Estimates, from a fitted model

Columns: ML-estimated bandgap [eV]; ML-estimated thermal conductivity [W/(m K)]; ML-estimated bulk modulus [gigapascals]; ML-estimated Young's modulus E [gigapascals]; ML-estimated static dielectric constant
AlBrN = 4.09 6.7 30.1 58 6.7
CuGa0.6In0.4S2 = 1.95 3.6 79 80 9.8
MoS1.27Te0.73 = 1.45 20 53 80 14.7
Cu0.87Ag0.13In5S8 = 1.36 2.7 67 64 12.4
LaY3S6 = 2.36 1.7 75 80 17.2
Ag2ZnGeSe4 = 1.61 0.59 51 47 10.2
Hg2Sb2Te5 = 0.58 0.64 34.2 41 96
TlPbCO3F = 3.66 0.8 37.5 40 27.5
BaAg2Sn0.06Si0.94S4 = 2.34 0.51 49.2 48 11.1
BaDy2Se4 = 2.17 1.3 56 71 13.9
In1.66Sn0.34O3 = 3.39 6.6 176 170 13.0
La3Nb5Cr2O23 = 2.70 1.6 97 110 22.0
Ho2Te3 = 0.95 1.4 43.8 61 17.5
Na5Gd(MoS4)4 = 1.84 1.2 23.6 29 9.8
YbCe6IO10 = 2.83 2.6 104 130 19.8
AlGaIn2Sb4 = 0.70 4.5 51 65 15.2